ML estimates for materials that may not exist (not first-principles results).

P-3m1 MgO2H2(0001) on R-3m Bi2GeTe4(0001)
functional: ML-r²SCAN+rVV10 with HSE06 band edges
barrier height for holes going from MgO2H2 to Bi2GeTe4: -0.8 eV

monoclinic ZnAs2(100) covered by trigonal Mg3Nb6O11(01-12)
functional: ML-r²SCAN+rVV10 with HSE06 band edges
barrier height for holes going from Mg3Nb6O11 to ZnAs2: -0.2 eV

orthorhombic Li2PdO2(001) covered by cubic AlP(110), fit 2
functional: ML-r²SCAN+rVV10 with HSE06 band edges
barrier height for holes going from AlP to Li2PdO2: 0.5 eV

t-HfO2(101) covered by rhombohedral Ga2O3(10-11)
functional: ML-r²SCAN+rVV10 with HSE06 band edges
barrier height for holes going from Ga2O3 to HfO2: -0.4 eV

F-43m CdTe(110) on R-3m RbTmS2(10-14)
functional: ML-r²SCAN+rVV10 with HSE06 band edges
remark: 4f levels left out
barrier height for holes going from CdTe to RbTmS2: 0.7 eV

I4/mmm Ba2SnO4(001) on P3221 SiO2(10-11), fit 3
functional: ML-r²SCAN+rVV10 with HSE06 band edges
barrier height for holes going from Ba2SnO4 to SiO2: 2.1 eV

α-CaF2(110) covered by rhombohedral RbLuO2(0001)
functional: ML-r²SCAN+rVV10 with HSE06 band edges
barrier height for holes going from RbLuO2 to CaF2: 6.2 eV

orthorhombic GeF2(100) covered by cubic RbHgF3(110)
functional: ML-r²SCAN+rVV10 with HSE06 band edges
barrier height for holes going from RbHgF3 to GeF2: -0.3 eV

tetragonal AgGaS2(110) covered by monoclinic As2Te3(001)
functional: ML-r²SCAN+rVV10 with HSE06 band edges
barrier height for holes going from As2Te3 to AgGaS2: 0.9 eV

monoclinic Ta2O5(100) covered by tetragonal Cu2WS4(001)
functional: ML-r²SCAN+rVV10 with HSE06 band edges
barrier height for holes going from Cu2WS4 to Ta2O5: 2.2 eV

cubic BP(110) covered by anti-K2NiF4-type Ca4Bi2O(001)
functional: ML-r²SCAN+rVV10 with HSE06 band edges
barrier height for holes going from Ca4Bi2O to BP: 0.9 eV

tetragonal CuGaSe2(101) covered by body-centered cubic Ag3PO4(110)
functional: ML-r²SCAN+rVV10 with HSE06 band edges
barrier height for holes going from Ag3PO4 to CuGaSe2: -0.9 eV

cubic InP(110) covered by B3 AlSb(110)
functional: ML-r²SCAN+rVV10 with HSE06 band edges
barrier height for holes going from AlSb to InP: 0.6 eV

rhombohedral Ca2PI(0001) covered by cubic BeSe(110), fit 2
functional: ML-r²SCAN+rVV10 with HSE06 band edges
barrier height for holes going from BeSe to Ca2PI: -0.7 eV

I4mm BaSrTi2O6(110) [perovskite (100)] on P43212 ZnP2(001)
functional: ML-r²SCAN+rVV10 with HSE06 band edges
barrier height for holes going from BaSrTi2O6 to ZnP2: -1.9 eV

orthorhombic Zn2SnO4(010) [spinel (110)] covered by β-BaCu4S3(010), fit 2
functional: ML-r²SCAN+rVV10 with HSE06 band edges
barrier height for holes going from BaCu4S3 to Zn2SnO4: 2.0 eV